Approximate values from a learned model for known or invented materials (not first-principles results):

compound & symmetry & theory & result \\
\hline
PtIrK$_{4}$F$_{12}$ & P$\bar{6}$, #174 & ML-r²SCAN shifted to the HSE06 gap & real refractive index (589 nm) 1.58 \\
Zr$_{2}$GaPN & P4/mmm, #123 & ML-r²SCAN & N(E$_{F}$) 0.450 per eV per atom \\
Ag$_{2}$Rb$_{4}$SbP & Amm2, #38 & ML-r²SCAN+rVV10 shifted to the HSE06 gap & threshold energy for direct absorption of 10 per micrometer 2.42 eV \\
BaSr2Li6As3 & F-43m & ML-r²SCAN+rVV10 & N(E$_{F}$) 0.209 per eV per atom \\
MoLa$_{5}$Ge$_{2}$ & I4/mcm, #140 & ML-r²SCAN & estimated E$_{g}$^SOC 0.00 eV \\
Ag$_{2}$AlO$_{4}$B & P2$_{1}$, #4 & ML-r²SCAN & estimated volume deformation potential of the band gap a$_{V}$ -0.78 eV \\
ZnPdIrHf & F$\bar{4}$3m, #216 & ML-r²SCAN & elastic modulus 77 GPa \\
Al$_{3}$CuPd$_{4}$ & P4/mmm, #123 & ML-r²SCAN & elastic stiffness constant C$_{13}$ 156 GPa \\
AlTiKCs$_{2}$O$_{2}$F$_{6}$ & I4mm, #107 & ML-r²SCAN shifted to the HSE06 gap & double refraction at long wavelengths 0.120 \\
PtPdNiTa & I$\bar{4}$m2, #119 & ML-r²SCAN & absorptive part ε$_{2}$ of the interband dielectric function averaged from 800 to 2500 nm 16.7 \\
Cu$_{4}$BiBa$_{2}$O$_{8}$ & Cmmm, #65 & ML-r²SCAN & absorptive part of the interband relative permittivity at 0.5 eV 5.4 \\
interface between Ga (010) and MoN (0001) & - & ML-r²SCAN+rVV10 & interfacial distance 1.14 Å \\